Surrogate-model predictions for real and hypothetical materials (not first-principles results).

ML-r2SCAN predicts that a neutral V_Ge center in Y2Fe9Ge7 [No. 140] (Ge-rich limit) has an unrelaxed E_form of 2.04 eV.

ML-r2SCAN gives a neutral V_W center in Dy6WO12 [No. 148] (W-rich limit) an unrelaxed E_form of 19.8 eV.

ML-r2SCAN predicts that a neutral V_La center in LaRuIn [No. 189] (La-rich limit) has an unrelaxed E_form of 3.94 eV.

ML-r2SCAN gives a neutral In vacancy in MgRuIn4 [I4/mcm] (In-rich) an unrelaxed E_form of 1.59 eV.

ML-r2SCAN predicts that a neutral V_S center in In2TeS4 [No. 132] (S-rich limit) has an unrelaxed E_form of 2.55 eV.

ML-r2SCAN+rVV10 predicts that a neutral V_Te center in YSb7Te12 [No. 12] (Te-rich limit) has an unrelaxed E_form of 1.96 eV.

ML-r2SCAN gives a neutral V_Sr center in SrPt3Bi2 [No. 191] (Sr-rich limit) an unrelaxed E_form of 3.43 eV.

ML-r2SCAN predicts that a neutral V_Zr center in Zr5Sn2Bi [No. 140] (Zr-rich limit) has an unrelaxed E_form of 1.91 eV.

ML-r2SCAN predicts that a neutral V_Dy center in La3DyO6 [No. 206] (Dy-rich limit) has an unrelaxed E_form of 16.0 eV.

ML-r2SCAN gives a neutral Sn vacancy in Zr8GeSn7 [P-1] (Sn-rich) an unrelaxed E_form of 2.44 eV.

ML-r2SCAN gives a neutral V_S center in TaSbS [No. 198] (S-rich limit) an unrelaxed E_form of 4.00 eV.

ML-r2SCAN gives a neutral V_Ca center in Ca2ZnN [No. 63] (Ca-rich limit) an unrelaxed E_form of 3.84 eV.

ML-r2SCAN+rVV10 gives a neutral V_Al center in BeAlCuSiTe4 [No. 121] (Al-rich limit) an unrelaxed E_form of 1.88 eV.

ML-r2SCAN gives a neutral O vacancy in Mg2P2O7 [Pm] (O-rich) an unrelaxed E_form of 5.4 eV.

ML-r2SCAN+rVV10 predicts that a neutral V_S center in La2Se2S [No. 166] (S-rich limit) has an unrelaxed E_form of 5.11 eV.

ML-r2SCAN gives a neutral V_S center in Ba2DyAg5S6 [No. 2] (S-rich limit) an unrelaxed E_form of 3.06 eV.

ML-r2SCAN gives a neutral Va_Pt center in V3Pt2 [No. 139] (Pt-rich limit) an unrelaxed E_form of 3.08 eV.

ML-r2SCAN gives a neutral Mo vacancy in MoW2 [Fd-3m] (Mo-rich) an unrelaxed E_form of 3.43 eV.

ML-r2SCAN gives a neutral V_Si center in Fe3Si (triiron silicide) [No. 194] (Si-rich limit) an unrelaxed E_form of 2.66 eV.

ML-r2SCAN gives a neutral Se vacancy in RbSr4Se3 [P4/mmm] (Se-rich) an unrelaxed E_form of 4.96 eV.

ML-r2SCAN gives a neutral V_Mg center in EuBiMg [No. 62] (Mg-rich limit) an unrelaxed E_form of 1.23 eV.

ML-r2SCAN gives a neutral V_Ag center in Li5AgO4 [No. 12] (Ag-rich limit) an unrelaxed E_form of 5.09 eV.

ML-r2SCAN predicts that a neutral V_N center in Pb3Zn3N [No. 227] (N-rich limit) has an unrelaxed E_form of 0.92 eV.

ML-r2SCAN+rVV10 gives a neutral V_Sn center in Hf3Zn4SnTeS3 [No. 202] (Sn-rich limit) an unrelaxed E_form of 1.19 eV.

ML-r2SCAN predicts that a neutral V_Mg center in La2Mg3Nb2 [No. 65] (Mg-rich limit) has an unrelaxed E_form of 1.09 eV.

ML-r2SCAN predicts that a neutral V_Ti center in YTiB4 [No. 55] (Ti-rich limit) has an unrelaxed E_form of 5.4 eV.

ML-r2SCAN+rVV10 gives a neutral V_S center in ordered Cd0.25Zn0.75S [No. 115] (S-rich limit) an unrelaxed E_form of 4.14 eV.

ML-r2SCAN predicts that a neutral Y vacancy in Y4ZrIn5 [P4/mmm] (Y-rich) has an unrelaxed E_form of 1.81 eV.

ML-r2SCAN+rVV10 predicts that a neutral V_S center in LiKS [No. 62] (S-rich limit) has an unrelaxed E_form of 5.2 eV.

ML-r2SCAN predicts that a neutral V_Y center in Y11In3Co2PtAu6 [No. 127] (Y-rich limit) has an unrelaxed E_form of 2.72 eV.

ML-r2SCAN predicts that a neutral V_Fe center in FeRh3 [No. 38] (Fe-rich limit) has an unrelaxed E_form of 2.14 eV.

ML-r2SCAN gives a neutral V_Sn center in Pt3Sn [No. 139] (Sn-rich limit) an unrelaxed E_form of 2.64 eV.